Estimates for ideal, clean interfaces

At the ML-r2SCAN+rVV10 level, Fm-3m Cu(110) on I-42d CuInTe2(110) (remark: this method failed a lab check: work of separation) shows an interface separation energy of 1.73 J/m^2.
At the ML-r2SCAN+rVV10 level, a P6/mmm AlB2 (10-11)/Im-3m Li (100) stack shows an interface separation energy of 1.92 J/m^2.
At the ML-r2SCAN+rVV10 level, P-3m1 Ti2O(10-10) on C2/m TaTe2(20-1) shows an interface separation energy of 2.13 J/m^2.
According to ML-r2SCAN+rVV10, Cmc21 Ca3Ti2O7(110) on Cmc21 Si2N2O(110) has an interface separation energy of 2.37 J/m^2.
According to ML-r2SCAN+rVV10, an Im-3m W (100)/Pm-3m HoMg (100) stack has an interface separation energy of 3.53 J/m^2.
At the ML-r2SCAN+rVV10 level, a C2/m TaSb2 (001)/I4_1/amd LuVO4 (110) stack (remark: this method failed a lab check: work of separation) shows an interface separation energy of 1.65 J/m^2.
According to ML-r2SCAN+rVV10, Fm-3m CoSi2(111) on F-43m ZnS(111)A (remark: this method failed a lab check: work of separation) has an interface separation energy of 1.1 J/m^2.
At the ML-r2SCAN+rVV10 level, I41/amd Sn(110) on P-62m Pd2Si(10-10) shows an interface separation energy of 2.2 J/m^2.
According to ML-r2SCAN+rVV10, an Im-3m Nb (110)/R-3m NaRhO2 (0001) stack (remark: this method failed a lab check: work of separation) has an interface separation energy of 0.71 J/m^2.
According to ML-r2SCAN+rVV10, a Fm-3m CeO2 (110)/I-4 Cu2ZnSnSe4 (100) stack has an interface separation energy of 0.41 J/m^2.
At the ML-r2SCAN+rVV10 level, a P2_1/m TaSe3 (001)/Pbcn W2C (010) stack shows an interface separation energy of 2.22 J/m^2.
According to ML-r2SCAN+rVV10, a P4/mmm MnIr (110)/Pnma Ru2Si (001) stack has an interface separation energy of 4.46 J/m^2.